formula, functional, remark, work of separation [J/m²]
"P-3m1 HfS2(0001) grown on Pm-3m BaSnO3(110), coincidence cell 2", ML-r2SCAN+rVV10, this method failed a lab check, 0.3
Fd-3m Si(100) grown on P2_1/m PbTi3O7(001), ML-r2SCAN+rVV10, this method failed a lab check, 1.5
I4/mmm Na4OI2(001) on R-3m SnSb2Te4(0001), ML-r2SCAN+rVV10, this method failed a lab check, 0.2
I4/mmm ZrAl3(001) on Fm-3m Au(111), ML-r2SCAN+rVV10, this method failed a lab check, 3.1